Estimates, from a fitted model

For each compound: ML-estimated thermal conductivity k [W/(m K)]; ML-estimated enthalpy of formation [eV/at.]
In2Te4Ni, 1.45 -0.33
Zr0.33Y0.67O1.926, 3.76 -3.8
La3Al5S12, 1.64 -1.8
Tm6FeO2, 1.89 -1.4
CsTl2I3, 0.282 -1.0
Zn2Si, 8.5 -0.06
BaGa2Ni2As4, 10.9 -0.56
SrZr2H2O6, 1.91 -3.0
SiP0.92As0.08Se3 (P21/c), 1.77 -0.36
SnGe2.88Al0.12Se4, 0.75 -0.34
Ta2PtS6, 14.9 -0.9
YSeBr, 2.79 -2.2
Dy2Zr3O9, 2.10 -3.8
MnV4S8 (F-43m), 2.58 -1.1
MgMn2Al, 14.0 -0.14
Cd0.6Mg0.4TiS3, 1.24 -1.3
Cd0.8Mn0.2O, 4.47 -1.5
Ca0.07Ba0.93F2, 3.58 -4.2
Y3VO7, 1.72 -3.5
Sr2SnSe4, 0.94 -1.5
Zn0.62Mg0.38Se, 3.97 -1.1
Cd3In2Ge3Te12, 0.74 -0.33
AsNiSc, 5.4 -1.1
LiYb0.77Y0.23F4 (I41/a), 2.77 -4.0
triclinic K0.25Cs0.75SnS3 (P-1, triclinic), 0.76 -0.9
GdBe4B3O10, 5.1 -3.1
Mn2SeCl2O3, 1.78 -1.5
SiMn2Te6, 1.42 -0.32
Mg2GaAgO4, 5.5 -2.3
KSrF3, 3.16 -3.7
Zn0.4Mg0.6Se, 3.78 -1.2
KLaGe2O6, 2.17 -2.5